Formula, Symmetry, Theory, ρ(300 K) [μΩ·cm]
Co5Si3Ge3B5, P6_3/mcm, ML-DFT-PBEsol, 25.0
Ti7Cd3C4, R-3m, ML-DFT-PBEsol, 21.7
Sr3Sb4O12, Im-3, ML-PBEsol + spin-orbit coupling, 25.7
Sc4SiTe2S, Cmmm, ML-PBEsol + spin-orbit coupling, 34.6
Ta3C2, R-3c, ML-DFT-r2SCAN, 36.3
CaLaZn3Sn, C2/m, ML-DFT-r2SCAN, 68
Mg3Pd4Ga, I4/mmm, ML-DFT-r2SCAN, 7.5
Y2NiRhAl4, Amm2, ML-DFT-PBEsol, 26.6